Estimated by a model fitted to DFT

When Fm-3m CaO (100) grown on P2_13 RuSi (100) is calculated with ML-predicted r2SCAN+rVV10, the interfacial work of separation is 1.5 J/m².
When Fm-3m VN (100) grown on I4/mcm Hf2Ge (211) is calculated with ML-predicted r2SCAN+rVV10, the interfacial work of separation is 2.9 J/m².
We ran ML-predicted r2SCAN+rVV10 on Pmmn RuB2 (110) grown on Pa-3 CoS2 (100) and found that its interfacial work of separation is 1.8 J/m².
When Pm-3m LaSn3 (111) grown on P6_3/mmc CuScO2 (10-10) is calculated with ML-predicted r2SCAN+rVV10 (remark: this method failed a lab check: work of separation), the interfacial work of separation is 1 J/m².
We ran ML-predicted r2SCAN+rVV10 on Pm-3m TiTc(100) on Pmmn Cu3Ge(001) and found that its interfacial work of separation is 3.5 J/m².
When the interface between RuAl (110) and TaN (10−10) (tungsten carbide structure) is calculated with ML-predicted r2SCAN+rVV10 (remark: this method has passed no lab check, and failed one on pairs that react), the interfacial work of separation is 2.9 J/m².
When Fm-3m HgPo (100) grown on P-3m1 Mg3Sb2 (10-11) is calculated with ML-predicted r2SCAN+rVV10 (remark: this method failed a lab check: work of separation), the interfacial work of separation is 0.8 J/m².
We ran ML-predicted r2SCAN+rVV10 on Fm-3m Ni (100) grown on I4/mmm In (001) and found that its interfacial work of separation is 2.8 J/m².
We ran ML-predicted r2SCAN+rVV10 on Pm-3m Ni3Si (110) grown on P4_2/mnm Bi2MgO6 (110) (remark: this method failed a lab check: work of separation) and found that its interfacial work of separation is 5 J/m².
We ran ML-predicted r2SCAN+rVV10 on Im-3m Na (111) grown on Pm-3m ThRh3 (111) and found that its interfacial work of separation is 1.5 J/m².
When the interface between TiN (001) and HfN (110) (rock salt structure) is calculated with ML-predicted r2SCAN+rVV10 (remark: this method has passed no lab check, and failed one on pairs that react), the interfacial work of separation is 2.4 J/m².
We ran ML-predicted r2SCAN+rVV10 on Fm-3m Au (111) grown on P-3m1 Sb2Te (0001) and found that its interfacial work of separation is 1 J/m².
When Pnma MoGe2 (001) grown on Fd-3m C (110) is calculated with ML-predicted r2SCAN+rVV10 (remark: this method failed a lab check: work of separation), the interfacial work of separation is 3.9 J/m².
We ran ML-predicted r2SCAN+rVV10 on Fd-3m LaNi2(110) on R-3m MoB2(01-12) and found that its interfacial work of separation is 3.7 J/m².
We ran ML-predicted r2SCAN+rVV10 on Fm-3m Co2FeAl (100) grown on Fd-3m Ge (100) (remark: this method failed a lab check: work of separation) and found that its interfacial work of separation is 3.9 J/m².
When Pmmn Ag3Sn (100) grown on Fm-3m K2O (111) is calculated with ML-predicted r2SCAN+rVV10 (remark: this method failed a lab check: work of separation), the interfacial work of separation is 0.5 J/m².
When Pm-3m ScRh3 (100) grown on R-3m CuRhO2 (01-12) is calculated with ML-predicted r2SCAN+rVV10 (remark: this method failed a lab check: work of separation), the interfacial work of separation is 3.1 J/m².
When P4_2/n Zr3Si (100) grown on I4/mmm Sr4As2O (001) is calculated with ML-predicted r2SCAN+rVV10 (remark: this method failed a lab check: work of separation), the interfacial work of separation is 1.4 J/m².
When P63/mmc Dy(0001) on I41/amd LuVO4(100) is calculated with ML-predicted r2SCAN+rVV10 (remark: this method failed a lab check: work of separation), the interfacial work of separation is 2.4 J/m².
When I4/m Nb5Se4 (110) grown on P-3m1 Li2CeP2 (0001) is calculated with ML-predicted r2SCAN+rVV10 (remark: this method failed a lab check: work of separation), the interfacial work of separation is 0.6 J/m².
We ran ML-predicted r2SCAN+rVV10 on C2/m CoGe (110) grown on P4/mmm FePt (101) and found that its interfacial work of separation is 3.3 J/m².
When Fm-3m LaBi(100) on F-43m ScAuSn(100) is calculated with ML-predicted r2SCAN+rVV10 (remark: this method failed a lab check: work of separation), the interfacial work of separation is 1.8 J/m².
We ran ML-predicted r2SCAN+rVV10 on P-3m1 ZrSe2 (0001) grown on F-43m ZnS (111)A and found that its interfacial work of separation is 0.3 J/m².
When the interface between Ce (001) and MgGa2O4 (001) (spinel structure) is calculated with ML-predicted r2SCAN+rVV10 (remark: this method failed a lab check: a work of adhesion's change between two substrates), the interfacial work of separation is 1.6 J/m².
We ran ML-predicted r2SCAN+rVV10 on Cc Cu2SiS3 (010) grown on C2/c LiTa3O8 (110) and found that its interfacial work of separation is 0.7 J/m².
We ran ML-predicted r2SCAN+rVV10 on I-42m Cu2ZnGeS4(001) on Fm-3m HoN(100) and found that its interfacial work of separation is 1 J/m².
When P4/mmm TiAl (110) grown on P6_3/mmc Ti2AlN (10-10) is calculated with ML-predicted r2SCAN+rVV10, the interfacial work of separation is 2.3 J/m².
We ran ML-predicted r2SCAN+rVV10 on Fm-3m Pt (110) grown on Pbam Ti9Se2 (010) and found that its interfacial work of separation is 4.3 J/m².
We ran ML-predicted r2SCAN+rVV10 on Pnma PdGe (101) grown on P4/mbm Ta3B2 (111) and found that its interfacial work of separation is 3.5 J/m².
When P-3m1 HfTe2 (0001) grown on P6/mmm ThNi2 (0001) is calculated with ML-predicted r2SCAN+rVV10, the interfacial work of separation is 1.7 J/m².
We ran ML-predicted r2SCAN+rVV10 on P4/mmm MnIr (110) grown on Ibam Ba2ZnSb2 (011) (remark: this method failed a lab check: work of separation) and found that its interfacial work of separation is 2.1 J/m².
When Fm-3m VH2(111) on Fm-3m InTe(110) is calculated with ML-predicted r2SCAN+rVV10, the interfacial work of separation is 0.9 J/m².